Surrogate-model predictions

With ML-r2SCAN+rVV10, we obtain for a Ta4N5(100)/LaOF(101) junction (remark: this method failed a lab check: work of separation) an ideal work of separation of 1.91 J/m^2.

With ML-r2SCAN+rVV10, we obtain for Pm-3m AuZn(110) on Pmmn TaNi3(010) an ideal work of separation of 3.58 J/m^2.

With ML-r2SCAN+rVV10, we obtain for a Pd13Te3(111)/Zr(0001) junction an ideal work of separation of 4.41 J/m^2.

With ML-r2SCAN+rVV10, we obtain for an IrP3(100)/TmOI(001) junction an ideal work of separation of 0.26 J/m^2.

With ML-r2SCAN+rVV10, we obtain for a ScB2(0001)/MoO3(100) junction (remark: this method failed a lab check: work of separation) an ideal work of separation of 5.11 J/m^2.

With ML-r2SCAN+rVV10, we obtain for a Ti2InN(0001)/BeTe(110) junction (remark: this method failed a lab check: work of separation) an ideal work of separation of 2.2 J/m^2.

With ML-r2SCAN+rVV10, we obtain for a NbRu(111)/Co2MnSn(100) junction an ideal work of separation of 4.81 J/m^2.

With ML-r2SCAN+rVV10, we obtain for a BeF2(10-11)/ScF3(110) junction an ideal work of separation of 0.81 J/m^2.

Calculations on a Ba5Ta4O15(0001)/CaSnF6(11-20) junction with ML-r2SCAN+rVV10 yield an ideal work of separation of 0.52 J/m^2.

Calculations on a TaN(10-11) (P-6m2)/ScTe(10-10) junction with ML-r2SCAN+rVV10 yield an ideal work of separation of 1.79 J/m^2.

Calculations on a TbAs(100)/BaZrO3(110) junction with ML-r2SCAN+rVV10 (remark: this method failed a lab check: work of separation) yield an ideal work of separation of 0.86 J/m^2.

With ML-r2SCAN+rVV10, we obtain for a cubic GaN(110)/Sr3V2O8(01-12) junction an ideal work of separation of 1.1 J/m^2.

Calculations on a Mo(100)/Lu2SiO5(10-1) junction with ML-r2SCAN+rVV10 (remark: this method failed a lab check: work of separation) yield an ideal work of separation of 1.75 J/m^2.

With ML-r2SCAN+rVV10, we obtain for Cmcm ZrSi2(010) on P63/mmc Cr2AlC(0001) an ideal work of separation of 5.12 J/m^2.

Calculations on a cubic SrZrO3(100)/cubic CdS(100) junction with ML-r2SCAN+rVV10 yield an ideal work of separation of 1.18 J/m^2.

With ML-r2SCAN+rVV10, we obtain for a RbCl(100)/ZnF2(110) junction an ideal work of separation of 0.39 J/m^2.